Estimated by a model fitted to DFT

compound & method & remark & W$_{sep}$ [J m⁻²] \\
\hline
orthorhombic ZrGe$_2$(010)/rhombohedral LaCuO$_3$(11$\bar{2}$0) & surrogate r2SCAN+rVV10 & - & 4.42 \\
P63/mmc Be(10-11) on Fm-3m AgBr(111) & surrogate r2SCAN+rVV10 & this method failed a lab check: work of separation & 1.07 \\
cubic K(110)/trigonal MgAl$_2$C$_2$(0001) & surrogate r2SCAN+rVV10 & this method failed a lab check: work of separation & 0.3 \\
orthorhombic Ba$_2$PdF$_6$(100)/cubic LiF(100) & surrogate r2SCAN+rVV10 & - & 0.29 \\
cubic ZrB$_{12}$(100)/cubic LuMg(100) & surrogate r2SCAN+rVV10 & - & 4.26 \\
Fm-3m BaF2(111) on P4/nmm SnO(001) & surrogate r2SCAN+rVV10 & - & 0.25 \\
cubic Th(111)/hexagonal AlTi$_4$N$_3$(0001) & surrogate r2SCAN+rVV10 & - & 3.25 \\
cubic Cu(111)/monoclinic Bi$_2$O$_3$(010) & surrogate r2SCAN+rVV10 & this method failed a lab check: work of separation & 0.69 \\
Al(001)/OsB$_2$(110) & surrogate r2SCAN+rVV10 & this method has passed no lab check, and failed one on pairs that react & 2.81 \\
P63/mmc Mg(10-10) on Fm-3m Al(110) & surrogate r2SCAN+rVV10 & - & 1.36 \\
tetragonal MoB(001)/orthorhombic PdSi(111) & surrogate r2SCAN+rVV10 & - & 3.2 \\
cubic SrPd$_2$(111)/trigonal BaMg$_2$Sb$_2$(0001) & surrogate r2SCAN+rVV10 & this method failed a lab check: work of separation & 1.33 \\
cubic V$_3$Sn(100)/rhombohedral CuRhO$_2$(01$\bar{1}$2) & surrogate r2SCAN+rVV10 & this method failed a lab check: work of separation & 3.14 \\
orthorhombic Cu$_3$Sn(100)/trigonal GeO$_2$(10$\bar{1}$0) & surrogate r2SCAN+rVV10 & this method failed a lab check: work of separation & 2.24 \\
hexagonal AlTi$_4$N$_3$(0001)/orthorhombic PdSi(101) & surrogate r2SCAN+rVV10 & - & 4.14 \\
Fd-3m LuRh2(111) on Fd-3m LaMg2(100) & surrogate r2SCAN+rVV10 & - & 3.48 \\